Rough figures, taken from calculations and perturbed at random

α-Al2O3 (space group R-3c), Ge on the Al site paired with Mg in place of one Al atom by approximate HSE06 (remark: some electrons of Ge_Al–Mg_Al(-4) may be the host's own; some electrons of Ge_Al(-3) may be the host's own) -> binding energy of the pair in charge state -4 -1.26 eV
monoclinic HfO2, substitutional tantalum on the hafnium sublattice beside nitrogen replacing an oxygen atom by approximate HSE06 -> binding energy (positive if they attract) (N_O(-1) + Ta_Hf(-1) → N_O–Ta_Hf(-2)) 0.42 eV
wurtzite GaN, one S atom in place of a host N atom with the Zn_Ga substitutional defect as its nearest neighbour by approximate HSE06 -> binding energy, neutral complex from neutral partners 3.07 eV
zinc-blende BAs, S_As bound to a nearest-neighbour As vacancy with charge 0 by approximate HSE06 (remark: In r2SCAN the search met a form with two or more host atoms on other elements' sites, 4.0 eV under the path's top; The program warned of excitonic_instability at the lowest form or on the highest hop, so an electronic state may not be the lowest; At the highest saddle the closed shell isn't the lowest electronic state) -> diffusion barrier (in all three dimensions) 6.89 eV
α-quartz SiO2, Ga on Si's site next to S on O's site by approximate HSE06 -> binding energy for Ga_Si(0) + S_O(+1) → Ga_Si–S_O(+1) 2.9 eV
4H-SiC (space group P63mc), N_i interstitial by approximate HSE06 (remark: N_i can rearrange into a lower defect) -> transition level above valence band (+2/+1) 0.49 eV
bixbyite Y2O3, Zr-on-Y substitution adjacent to Zr on the Y sublattice by approximate HSE06 -> -1/-2 level relative to the VBM 5.71 eV
β-Ga2O3 (space group C2/m), In_Ga-Zn_Ga complex by approximate HSE06 -> +1/0 charge-state transition energy above the VBM 0.88 eV
zinc-blende ZnSe, Hf interstitial in charge state +4 by approximate r2SCAN (remark: In r2SCAN a form with the displaced host atom further from the guest, or the host further rearranged, lies up to 0.1 eV below the lowest compact form) -> long-range migration barrier (in all three dimensions) 0.86 eV
diamond, N on C's site next to interstitial C by approximate HSE06 -> binding energy of the pair in charge state 0 5.48 eV
wurtzite AlN, interstitial H next to interstitial N by approximate HSE06 -> position of the +2/+1 level above the VBM 0.59 eV
β-Si3N4 (space group P63/m), nitrogen vacancy beside a germanium atom occupying a silicon site by approximate HSE06 -> E(+3/+1) − E_VBM 0 eV
elemental silicon (Si), interstitial vanadium diffusion, doubly positive, unpaired electrons: 3 by approximate DFT-r2SCAN -> 3D migration energy barrier E_m 1.42 eV
HfSiO4 (space group I41/amd), complex of a vacant O site and Y at a site normally held by Hf at nearest-neighbour separation by approximate HSE06 -> fixed-charge binding energy (q = -2) -0.03 eV
HfZrO4 (space group Pc), La on Zr's site next to Si on Hf's site, an ordered alloy by approximate HSE06 (remark: the host may rearrange around La_Zr–Si_Hf(+2); the host may rearrange around La_Zr(+1)) -> energy lowering upon pairing, La_Zr(+1) + Si_Hf(+1) → La_Zr–Si_Hf(+2) 0.63 eV
Ge-I, interstitial F by approximate HSE06 -> position of the +1/-1 level above the VBM -0.18 eV
ZrSiO4 (space group I41/amd), Y-on-Zr substitution and substitutional Al on the Si site on neighbouring sites by approximate HSE06 -> binding energy (positive if they attract) (Al_Si(-1) + Y_Zr(-1) → Al_Si–Y_Zr(-2)) -0.03 eV